compound  symmetry  method  cohesive energy with spin-orbit coupling [eV/atom]
Bi3 Te6 Y1  P21/m  ML-r2SCAN+rVV10  2.9